| Crystal | Space group | System | Theory | Remark | Result |
|---|---|---|---|---|---|
| monoclinic lanthanum disilicate | C2/m | Fe atom occupying a La lattice site | ML-r2SCAN with HSE06 band edges | further charges may be stable | ε(-/0) − E_v 3.3 eV |
| orthorhombic La₄Sr₃C₁₄ | Immm | - | ML-r²SCAN | - | ω_p 3.9 eV |
| orthorhombic TaPr₃O₇ | Cmcm | - | ML-r²SCAN | - | effective mass of a hole (m*_h) 2.0 m_e |
| rhombohedral InAu₆Ba₂Si | R-3m | - | ML-r²SCAN | - | predicted band gap 0.0 eV |
| Ba3SnHf | Pm-3m | - | ML-r2SCAN+rVV10 | - | predicted band gap 0.0 eV |
| Sm4Fe3B6 | C2/m | Sm and Fe on each other's sites, charge: 0 | ML-r²SCAN | - | swap energy ΔE_swap for two nearby atoms 3.2 eV |
| NaBr·2H2O | P21/c | (100) surface, from the bulk band edges | ML-r2SCAN+rVV10 | - | valence band maximum below the vacuum level 6.6 eV |
| monoclinic C₂H₈N₄O₃ | P2₁/c | Y atom occupying a H lattice site | ML-HSE06 | further charges may be stable | ε(-/0) − E_v 5.1 eV |
| tetragonal Ni₄ScBaP₄ | P4/mmm | - | ML-PBEsol | - | predicted band gap 0.0 eV |
| hexagonal Rh₃Ga₂Ba | P6/mmm | - | ML-r²SCAN | - | ω_p 4.9 eV |
| Nb₀.₆₇Si₀.₃₃O₂.₃₃₅ glass | - | - | ML-r2SCAN+rVV10 | a learned potential made the glass | energy of formation -2.9 eV per atom |
| tetragonal PdSr₃H₄O | P4/mmm | - | ML-PBEsol+U | without LO-TO splitting | maximum zone-center phonon frequency (no LO-TO splitting) 1647 cm-1 |
| rhombohedral Co₇Y₃Si₂ | R-3m | - | ML-r²SCAN | - | ω_p 2.0 eV |
| triclinic Hf₈Ge₁₆O₄₇Te(1-10) surface | P1 | - | ML-r²SCAN | - | surface formation energy 0.9 J m⁻² |
| Mn4ZrN6 | P6322 | - | ML-r²SCAN | - | G 82 GPa |
| Co₂Si/Si(111) interface, with interfacial As | - | - | ML-r2SCAN with HSE06 band edges | this method failed a lab check | n-type Schottky barrier 0.4 eV |
| Hf₀.₇Y₀.₂₃La₀.₀₇O₁.₈₅ glass | - | - | ML-r2SCAN with HSE06's shift | a learned potential made the glass; this method failed a lab check | predicted band gap energy by the Tauc method 5.5 eV |
| orthorhombic NbMo₃C₄ | Cmmm | - | ML-PBEsol | - | compression modulus 350 GPa |
| orthorhombic RhAgGeS₄ | Imma | Y atom occupying a Ge lattice site, in the growth regime where the defect forms most readily | ML-r2SCAN with HSE06 band edges | further charges may be stable | defect formation energy E^f for a mid-gap Fermi level 1.4 eV |
| P6₃mc PbI₂(0001) [4H polytype]/R-3m Pt₃Te₄(0001) | - | - | ML-r2SCAN+rVV10 | this method failed a lab check | interfacial work of separation 0.3 J m⁻² |
| P6₃mc BeO(0001)A/P6₃/m Ca₅P₃O₁₂F(0001) heterostructure | - | - | ML-r2SCAN+rVV10 with HSE06 band edges | - | barrier height for holes going from BeO to Ca₅P₃O₁₂F -0.1 eV |
| Si/SiGe (40.625% Ge) heterojunction, coherently strained to (001)-oriented Ge | - | - | ML-HSE06 + spin-orbit coupling | this method failed a lab check | barrier height for holes going from Si to Si₀.₅₉₃₇₅Ge₀.₄₀₆₂₅ -0.2 eV |
| tetragonal Fe₂YB₂C(101) surface | I4/mmm | - | ML-r²SCAN | - | surface formation energy 2.2 J m⁻² |
| tetragonal AlCu₂Ag | I4/mmm | - | ML-r²SCAN | - | room-temperature resistivity 5 uOhm cm |
| orthorhombic Ag₂CuZn₅AlCa₂ | Immm | - | ML-r²SCAN | - | ω_p 5.2 eV |
| F-43m AlSb(111)B on Fm-3m NaCl(100) | - | - | ML-r2SCAN+rVV10 with HSE06 band edges | - | barrier height for holes going from AlSb to NaCl 4.2 eV |
| monoclinic CsLiGe₂Pb₂Br₁₀ | C2/m | - | ML-r²SCAN | - | electronic dielectric permittivity ε_el (r2SCAN meta-GGA) 4.8 |
| SnBi2Te2S2 | R-3m | - | ML-r2SCAN+rVV10 | - | effective mass of a hole (m*_h) 0.29 m_e |
| YGe/4H-SiC(0001) interface | - | - | ML-r²SCAN | - | interfacial energy 1.9 J m⁻² |
| monoclinic Ni₃Sr₆P₆S₁₆O₈ | P2₁/c | - | ML-HSE06 | - | high-frequency dielectric constant 4.0 |
| InAlP (31.25% In)/GaP heterojunction, coherently strained to (001)-oriented InP | - | - | ML-HSE06 + spin-orbit coupling | this method failed a lab check | barrier height for holes going from In₀.₃₁₂₅Al₀.₆₈₇₅P to GaP -0.5 eV |
| tetragonal CoBeTeO₆ | P4₂nm | - | ML-r2SCAN+U | - | compression modulus 205 GPa |